Neural-network predictions for known or invented materials (not simulated directly)

We ran ML-vdW-DF-cx on La3Zn2In (space group P4/mmm) and found that its estimated energy gap is 0.00 eV.
We ran ML-r2SCAN+rVV10 on Br5 Ca2 Li1 (space group Cmcm) and found that its estimated energy gap is 5.14 eV.